Surrogate-model predictions

cubic MgAg (110) on cubic ScAl₃ (100) by estimated r²SCAN+rVV10 => work of separation W_sep 2 J/m2